Estimated by a model fitted to DFT

[ML-r²SCAN+rVV10] cubic Cu3Au (100)/monoclinic Cu2SiS3 (010) (remark: this method failed a lab check: work of separation): interfacial work of separation = 1.72 J/m2
[ML-r²SCAN+rVV10] cubic TiRe (110)/orthorhombic NaMgF3 (010) (remark: this method failed a lab check: work of separation): interfacial work of separation = 0.87 J/m2
[ML-r²SCAN+rVV10] P6/mmm AlB2(0001) on P63mc MgTe(11-20) (remark: this method failed a lab check: work of separation): interfacial work of separation = 0.47 J/m2
[ML-r²SCAN+rVV10] CoAl (110)–TiO2-terminated BaTiO3 (001) (cubic perovskite type) interface (remark: this method failed a lab check: a work of adhesion's change between two substrates): interfacial work of separation = 1.84 J/m2